# Values estimated by a neural network for materials that may not exist (not calculations)

Q: What does ML-DFT-r2SCAN give for AlPtTa6 (Pm-3)?
A: The interband imaginary permittivity ε″ at 2 eV is 35.2.

Q: What does ML-DFT-r2SCAN give for Pd9Ir9Cu4Cr2 (Pmmn)?
A: The interband imaginary permittivity ε″ at 2 eV is 27.9.

Q: What does ML-DFT-r2SCAN give for Cu5Zn4Sr6Ba4Ge6 (C2/m)?
A: The interband imaginary permittivity ε″ at 2 eV is 13.6.

Task: estimate the ML-DFT-r2SCAN result for La6Ir3Au (P21/m).
Answer: interband imaginary permittivity ε″ at 2 eV 11.4

Q: What does ML-DFT-r2SCAN give for NiTa2Si2 (C2/m)?
A: The interband imaginary permittivity ε″ at 2 eV is 21.3.

Task: estimate the ML-DFT-r2SCAN result for Sc4ZrPt2Ag (R-3m).
Answer: interband imaginary permittivity ε″ at 2 eV 12.6

Task: estimate the ML-DFT-r2SCAN result for Al3W3Cr2 (Immm).
Answer: interband imaginary permittivity ε″ at 2 eV 27.7

Q: What does ML-r2SCAN+rVV10 give for CsUTiTe5 (Pmma)?
A: The interband imaginary permittivity ε″ at 2 eV is 7.6.